Surrogate-model predictions

film of tetragonal Ti5Si4 (001) on hexagonal YB2 (10-11)
functional: ML-predicted r²SCAN+rVV10
interface separation energy: 3.86 J/m^2

film of orthorhombic NbB (111) on tetragonal ZnSb2O6 (100)
functional: ML-predicted r²SCAN+rVV10
remark: this method failed a lab check: work of separation
interface separation energy: 3.58 J/m^2

film of hexagonal LaCu2 (0001) on hexagonal Zr (10-10)
functional: ML-predicted r²SCAN+rVV10
interface separation energy: 3.32 J/m^2

film of hexagonal Ti3AlC2 (0001) on 6H SiC (0001)B
functional: ML-predicted r²SCAN+rVV10
remark: this method failed a lab check: work of separation
interface separation energy: 6.17 J/m^2

film of cubic SrCl2 (111) on orthorhombic BaCu2Se2 (101)
functional: ML-predicted r²SCAN+rVV10
interface separation energy: 0.36 J/m^2

film of cubic PrH2 (111) on hexagonal La (0001)
functional: ML-predicted r²SCAN+rVV10
interface separation energy: 1.61 J/m^2

Pm-3m YAg(110) on R-3m PtCoO2(01-12)
functional: ML-predicted r²SCAN+rVV10
interface separation energy: 3.31 J/m^2

Fd-3m LuRh2(110) on R-3m NaInS2(10-14)
functional: ML-predicted r²SCAN+rVV10
remark: this method failed a lab check: work of separation
interface separation energy: 1.71 J/m^2

film of W (110) [Im-3m] on hexagonal Hf5Ge3 (0001)
functional: ML-predicted r²SCAN+rVV10
interface separation energy: 4.27 J/m^2

interface between Be (0001) and IrO2 (101) (rutile structure)
functional: ML-predicted r²SCAN+rVV10
remark: this method has passed no lab check, and failed one on pairs that react
work of interfacial separation per unit area: 4.66 J/m^2

Cr(110) on B-ended Ta2B(001) (CuAl2 structure)
functional: ML-predicted r²SCAN+rVV10
remark: this method has passed no lab check, and failed one on pairs that react
work of interfacial separation per unit area: 4.75 J/m^2

Fm-3m InTe(111) on P63/m Si3N4(0001)
functional: ML-predicted r²SCAN+rVV10
remark: this method failed a lab check: work of separation
interface separation energy: 2.02 J/m^2

interface between Sc (0001) and Al-terminated LiAlO2 (101) (γ-LiAlO2 structure)
functional: ML-predicted r²SCAN+rVV10
remark: this method failed a lab check: a work of adhesion's change between two substrates
work of interfacial separation per unit area: 2.55 J/m^2

Pm-3m TbHg(100) on P-62m TaN(10-10)
functional: ML-predicted r²SCAN+rVV10
interface separation energy: 3.97 J/m^2

film of cubic LaS (100) on orthorhombic RbO (001)
functional: ML-predicted r²SCAN+rVV10
remark: this method failed a lab check: work of separation
interface separation energy: 0.21 J/m^2

film of hexagonal Pt2Si3 (0001) on SiO2 (001) [P4_12_12]
functional: ML-predicted r²SCAN+rVV10
remark: this method failed a lab check: work of separation
interface separation energy: 2.03 J/m^2

film of hexagonal Ti2AlN (0001) on tetragonal Pt2Si (101)
functional: ML-predicted r²SCAN+rVV10
interface separation energy: 4.39 J/m^2

film of cubic NdCd (110) on cubic Au (100)
functional: ML-predicted r²SCAN+rVV10
interface separation energy: 2.87 J/m^2

film of cubic MgAu (110) on cubic ThRh3 (100)
functional: ML-predicted r²SCAN+rVV10
interface separation energy: 2.98 J/m^2

interface between AgMg (110) and ZrO2 (101) (tetragonal zirconia structure)
functional: ML-predicted r²SCAN+rVV10
remark: this method failed a lab check: a work of adhesion's change between two substrates
work of interfacial separation per unit area: 0.96 J/m^2

film of rhombohedral SrZrN2 (10-14) on hexagonal ZnO (10-10)
functional: ML-predicted r²SCAN+rVV10
interface separation energy: 1.48 J/m^2

interface between CuZn (110) and B-terminated W2B (001) (CuAl2 structure)
functional: ML-predicted r²SCAN+rVV10
remark: this method has passed no lab check, and failed one on pairs that react
work of interfacial separation per unit area: 2.99 J/m^2

film of hexagonal YCo5 (11-21) on hexagonal Y5Si3 (10-10)
functional: ML-predicted r²SCAN+rVV10
interface separation energy: 3.35 J/m^2

Fm-3m NiSi2(111) on Pbam Y4C5(010)
functional: ML-predicted r²SCAN+rVV10
interface separation energy: 3.19 J/m^2

film of orthorhombic PtGe (001) on hexagonal YSi2 (10-11)
functional: ML-predicted r²SCAN+rVV10
interface separation energy: 1.85 J/m^2

film of hexagonal WC (10-11) on hexagonal ZrTe (10-10)
functional: ML-predicted r²SCAN+rVV10
interface separation energy: 1.68 J/m^2

Cmcm ScSi(001) on P63/mmc Mg(0001)
functional: ML-predicted r²SCAN+rVV10
interface separation energy: 1.29 J/m^2

I4/mcm Mo5Si3(101) on I4/mcm Hf2Ge(112)
functional: ML-predicted r²SCAN+rVV10
interface separation energy: 4.25 J/m^2

film of hexagonal WB2 (0001) on rhombohedral Ca2AsI (0001)
functional: ML-predicted r²SCAN+rVV10
remark: this method failed a lab check: work of separation
interface separation energy: 0.7 J/m^2

film of hexagonal Hf5Ge3 (10-10) on monoclinic YTaO4 (001)
functional: ML-predicted r²SCAN+rVV10
remark: this method failed a lab check: work of separation
interface separation energy: 2.23 J/m^2

Fm-3m Ni(111) on P-6m2 WC(10-11)
functional: ML-predicted r²SCAN+rVV10
interface separation energy: 4.48 J/m^2

film of rhombohedral LaCuO3 (01-12) on monoclinic Pt3Si (10-1)
functional: ML-predicted r²SCAN+rVV10
interface separation energy: 3.32 J/m^2